Estimates for ideal, clean interfaces

Within surrogate r2SCAN+rVV10, tetragonal NbRu (101) grown on cubic GaP (110) (remark: this method failed a lab check: work of separation) is found to have a W$_{sep}$ of 2.91 J m-2.